Estimates for ideal, clean interfaces

According to ML-r2SCAN+rVV10, the cubic LiZnP(110)/tetragonal CuBSe₂(101) interface has an ideal work of separation of 1.07 J/m².
According to ML-r2SCAN+rVV10, the trigonal Ag₂F(10-10)/cubic AlAs(100) interface (remark: this method failed a lab check: work of separation) has an ideal work of separation of 2.7 J/m².
At the ML-r2SCAN+rVV10 level, Fm-3m Au(100) on P6/mmm ThIr5(11-21) shows an ideal work of separation of 3.15 J/m².
According to ML-r2SCAN+rVV10, the cubic LiGa(110)/SiC(110) [F-43m] interface (remark: this method failed a lab check: work of separation) has an ideal work of separation of 1.92 J/m².
At the ML-r2SCAN+rVV10 level, R-3m Bi(01-15) on I4/mmm In(101) shows an ideal work of separation of 0.68 J/m².
At the ML-r2SCAN+rVV10 level, the orthorhombic Ge₂ON₂(110)/monoclinic As₂Te₃(001) interface shows an ideal work of separation of 0.65 J/m².
According to ML-r2SCAN+rVV10, the hexagonal Nb₂GaC(0001)/orthorhombic ZrPtGe(100) interface has an ideal work of separation of 4.18 J/m².
At the ML-r2SCAN+rVV10 level, the rhombohedral RbNdO₂(0001)/trigonal MgO₂H₂(0001) interface shows an ideal work of separation of 0.2 J/m².
At the ML-r2SCAN+rVV10 level, Pt(111) bonded to OsB₂(210) (remark: this method has passed no lab check, and failed one on pairs that react) shows an ideal work of separation of 3.92 J/m².
At the ML-r2SCAN+rVV10 level, the orthorhombic KNbO₃(010)/rhombohedral InF₃(01-12) interface shows an ideal work of separation of 1.67 J/m².
According to ML-r2SCAN+rVV10, the hexagonal Er(10-10)/tetragonal W₅Si₃(101) interface has an ideal work of separation of 3.68 J/m².
At the ML-r2SCAN+rVV10 level, the hexagonal YB₂(10-10)/hexagonal TlInS₂(10-12) interface (remark: this method failed a lab check: work of separation) shows an ideal work of separation of 2.14 J/m².